compound  space group  case  method  remark  result
silver hydrogen fluoride  No. 38  point defect Sr$_{Ag}$, optimal growth conditions for forming the defect  ML-r2SCAN with HSE06 band edges  further charges may be stable  formation energy with Fermi level in mid gap 1.38 eV
C$_{22}$H$_{18}$  No. 2  point defect V$_{C}$, optimal growth conditions for forming the defect  ML-r2SCAN with HSE06 band edges  further charges may be stable  formation energy with Fermi level in mid gap 0.64 eV
Mg$_3$YN$_3$  No. 123  point defect V$_{N}$, optimal growth conditions for forming the defect  ML-r2SCAN with HSE06 band edges  further charges may be stable  formation energy with Fermi level in mid gap -0.40 eV
C2Se2F4  Pbca  Al on C's site  an ML model of the study of a defect (r2SCAN+rVV10, against HSE06's band edges)  further charges may be stable  defect's formation energy in mid-gap, under the growth that favours it 2.37 eV
Zr$_3$Sc$_3$Tl$_9$Bi$_6$Se$_7$S$_{18}$  No. 15  point defect Tl$_{S}$, optimal growth conditions for forming the defect  ML-r2SCAN+rVV10 with HSE06 band edges  further charges may be stable  formation energy with Fermi level in mid gap 1.93 eV
CuCd$_2$GaTe$_4$  No. 121  point defect Na$_{Cd}$  an ML model of the study of a defect (r2SCAN, against HSE06's band edges)  further charges may be stable  defect's formation energy in mid-gap, under the growth that favours it 0.44 eV
ilmenite-type calcium tin oxide  -  point defect F$_{O}$, optimal growth conditions for forming the defect  ML-r2SCAN with HSE06 band edges  further charges may be stable  formation energy with Fermi level in mid gap 0.00 eV
K$_2$Zn$_{13}$S$_{14}$  No. 115  point defect V$_{S}$, optimal growth conditions for forming the defect  ML-r2SCAN+rVV10 with HSE06 band edges  further charges may be stable  formation energy with Fermi level in mid gap 1.56 eV
Zn4Se3S  P-43m  Al on Zn's site, in the growth that favours it most  ML-r2SCAN with HSE06 band edges  further charges may be stable  formation energy with Fermi level in mid gap -0.23 eV
Ba$_2$Sc$_2$O$_5$  No. 46  point defect N$_{O}$, optimal growth conditions for forming the defect  ML-r2SCAN with HSE06 band edges  further charges may be stable  formation energy with Fermi level in mid gap 1.45 eV
Rb$_7$Nb$_6$ZnCl$_{23}$  No. 12  point defect H$_{i}$  an ML model of the study of a defect (r2SCAN+rVV10, against HSE06's band edges)  further charges may be stable  defect's formation energy in mid-gap, under the growth that favours it 1.11 eV
LiFe$_4$Cu$_3$Se$_2$S$_6$  No. 115  point defect V$_{Fe}$, optimal growth conditions for forming the defect  ML-r2SCAN with HSE06 band edges  further charges may be stable  formation energy with Fermi level in mid gap 1.45 eV
Mg$_3$SiO  No. 166  point defect H$_{i}$  an ML model of the study of a defect (r2SCAN, against HSE06's band edges)  further charges may be stable  defect's formation energy in mid-gap, under the growth that favours it 1.20 eV
SrCaMgAsP  Cmc21  O on P's site, in the growth that favours it most  ML-r2SCAN with HSE06 band edges  further charges may be stable  formation energy with Fermi level in mid gap 1.45 eV
SrSc$_2$(SeO$_3$)$_4$  No. 2  point defect H$_{i}$, optimal growth conditions for forming the defect  ML-r2SCAN with HSE06 band edges  further charges may be stable  formation energy with Fermi level in mid gap 1.09 eV
Ag$_6$Cd$_3$Sb$_4$Se$_9$S$_3$  No. 1  point defect V$_{S}$, optimal growth conditions for forming the defect  ML-r2SCAN with HSE06 band edges  further charges may be stable  formation energy with Fermi level in mid gap 1.30 eV
BaY$_2$Ga$_2$O$_7$  No. 136  point defect V$_{Ba}$, optimal growth conditions for forming the defect  ML-r2SCAN with HSE06 band edges  further charges may be stable  formation energy with Fermi level in mid gap 0.83 eV
Sc$_3$BSe$_6$  No. 36  point defect V$_{Sc}$, optimal growth conditions for forming the defect  ML-r2SCAN+rVV10 with HSE06 band edges  further charges may be stable  formation energy with Fermi level in mid gap 0.96 eV
ordered Ge$_{0.1}$Si$_{0.9}$  No. 81  point defect Al$_{Si}$, optimal growth conditions for forming the defect  ML-r2SCAN with HSE06 band edges  further charges may be stable  formation energy with Fermi level in mid gap 0.74 eV
CsK$_2$Lu(PO$_4$)$_2$  No. 164  point defect O$_{i}$, optimal growth conditions for forming the defect  ML-r2SCAN with HSE06 band edges  further charges may be stable  formation energy with Fermi level in mid gap 2.78 eV
titania  No. 14  point defect Ag$_{i}$  an ML model of the study of a defect (r2SCAN, against HSE06's band edges)  further charges may be stable  defect's formation energy in mid-gap, under the growth that favours it 5.01 eV
CaInO(BO3)  Pnma  Ca vacancy, in the growth that favours it most  ML-r2SCAN with HSE06 band edges  further charges may be stable  formation energy with Fermi level in mid gap 2.58 eV
SrIn2Se4  Fddd  Mn on In's site, in the growth that favours it most  ML-r2SCAN+rVV10 with HSE06 band edges  further charges may be stable  formation energy with Fermi level in mid gap 0.34 eV
K$_2$AuP  No. 63  point defect N$_{P}$, optimal growth conditions for forming the defect  ML-r2SCAN+rVV10 with HSE06 band edges  further charges may be stable  formation energy with Fermi level in mid gap 2.03 eV
Al2SbP  P-4m2  P vacancy, in the growth that favours it most  ML-r2SCAN+rVV10 with HSE06 band edges  further charges may be stable  formation energy with Fermi level in mid gap 2.62 eV
ZnTiO3  R3c  Ga on Ti's site, in the growth that favours it most  ML-r2SCAN with HSE06 band edges  further charges may be stable  formation energy with Fermi level in mid gap 0.23 eV
Li$_4$BaP$_2$  No. 166  point defect C$_{P}$, optimal growth conditions for forming the defect  ML-r2SCAN with HSE06 band edges  further charges may be stable  formation energy with Fermi level in mid gap 2.54 eV
Ca2Al2O5  Fmmm  Sn on Ca's site, in the growth that favours it most  ML-r2SCAN with HSE06 band edges  further charges may be stable  formation energy with Fermi level in mid gap 1.30 eV
La$_3$InO$_6$  No. 36  point defect H$_{i}$  an ML model of the study of a defect (r2SCAN, against HSE06's band edges, with one trapped carrier's self-interaction removed)  further charges may be stable  defect's formation energy in mid-gap, under the growth that favours it 0.16 eV
Mg$_2$ZnSeS$_2$  No. 36  point defect H$_{i}$, optimal growth conditions for forming the defect  ML-r2SCAN with HSE06 band edges  further charges may be stable  formation energy with Fermi level in mid gap 1.89 eV
Mn$_9$Ga$_4$Ge$_4$O$_{29}$  No. 1  point defect S$_{i}$  an ML model of the study of a defect (r2SCAN, against HSE06's band edges, with one trapped carrier's self-interaction removed)  further charges may be stable  defect's formation energy in mid-gap, under the growth that favours it 3.46 eV
ordered Ga$_{0.75}$Al$_{0.25}$P  No. 121  point defect V$_{P}$, optimal growth conditions for forming the defect  ML-r2SCAN with HSE06 band edges  further charges may be stable  formation energy with Fermi level in mid gap 2.90 eV